Q: What does ML-r2SCAN give for the (010) surface of NaScW2O8 (P2/c) (from the bulk band edges)?
A: The ionization potential is 7.5 eV.